Machine-learning estimates for known or invented materials (not calculations).

At the ML-r2SCAN+rVV10 level, amorphous Al46Se43La11 oxide (remark: a learned potential made the glass) shows a ΔE_form of -2.3 eV atom⁻¹.
According to ML-r2SCAN+rVV10, cubic Mn2PdS4 (manganese palladium sulfide) (Fd-3m) has a B0 of 89 GPa.
At the ML-r2SCAN+rVV10 level, the BaB2Se6(001)/La2O2S(01-11) interface (remark: this method failed a lab check) shows an ideal work of separation of 0.4 J m-2.
At the ML-r2SCAN+rVV10 with HSE06 band edges level, a Li-for-Cd substitution in cubic ordered CdTe0.25Se0.75 (P-43m) (remark: further charges may be stable) shows an E(0/-1) - E_VBM of 0.1 eV.
According to ML-r2SCAN, orthorhombic Ba2VO4Cl (Pbcm) (at 300 kelvin) has a κL (isotopically pure) of 1.4 W/(m·K).
At the ML-r2SCAN with HSE06 band edges level, S on F's site in LiAuF4 (C2/c) (remark: further charges may be stable) shows an E(+1/0) - E_VBM of 1.9 eV.
According to ML-r2SCAN+rVV10, the GeTe2 bilayer (remark: this method failed a lab check) has a W_sep of 0.33 J m-2.
According to ML-r2SCAN, non-crystalline Si0.71Ta0.23Y0.06O2.085 (remark: a learned potential made the glass) has an energy of formation per atom of -3.0 eV atom⁻¹.
According to ML-r2SCAN, the (213) face of tetragonal Pd2CuSi (palladium copper silicide) (I4/mmm) has a surface energy per unit area of 1.4 J m-2.
At the ML-HSE06 level, a F-for-O substitution in tetragonal barium molybdate (BaMoO4) (I41/a) (remark: further charges may be stable) shows an E(+1/0) - E_VBM of 4.0 eV.
At the ML-HSE06 level, monoclinic Y2V7Ag14Te15Se2 (C2/c) shows a predicted band gap of 1.1 eV.
At the ML-r2SCAN level, Pd and Zn on each other's sites in Pd5ZnSe (P4/mmm) (charge: 0) shows an E_f (close antisite pair) of 1.4 eV.
According to ML-HSE06 with spin-orbit coupling where it matters, averaged at 300 K, over all directions, rhombohedral Zn4Ag4Ge2SeS9 (R-3m) has an average hole effective mass (HSE06) of 0.7 mₑ.
According to ML-r2SCAN, quasi-harmonic to first order, Y3InN (Pm-3m) has an αV/3 at 300 K (r2SCAN) of 9 ppm/K.
According to ML-PBEsol, trigonal LiAl3AgRhF9 (P-31c) has a shear modulus μ of 27 GPa.
At the ML-r2SCAN level, YAuRu2O6 (P-1) shows a B0 of 141 GPa.
According to ML-r2SCAN, orthorhombic MgGe2O3 (Pnma) has an isotopically pure average lattice thermal conductivity at 300 K (r2SCAN, BTE) of 8 W/(m·K).
According to ML-HSE06, the (101) face of tetragonal ZnV2O4 (zinc vanadium oxide) (I41/a) (from the bulk band edges) has an ionization potential of 4.5 eV.
According to ML-r2SCAN with HSE06 band edges, the TiAl/H-terminated diamond(100) metal-semiconductor junction (remark: this method failed a lab check) has a ΦBn of 4.9 eV.
According to ML-r2SCAN+rVV10 with HSE06 band edges, Al3Sc(111) on Nb2O5(110) (B-type pentoxide structure) has a ΦBn of 0.4 eV.
According to ML-r2SCAN, the largely disordered PtTl/a-HfO2 interface (remark: a learned potential made the glass) has a work of adhesion Wad for rigid separation of 0.6 J m-2.
At the ML-HSE06 level, interstitial F in AuGaSiF6 (P-1) (remark: further charges may be stable) shows an E(0/-1) - E_VBM of 0.9 eV.
According to ML-r2SCAN, tetragonal intermetallic Pd4PtAu4 (I4/mmm) has a predicted band gap of 0.0 eV.
According to ML-r2SCAN, the AuIn2/AlGaAs2(110) metal-semiconductor junction has an interfacial energy σ of 0.8 J m-2.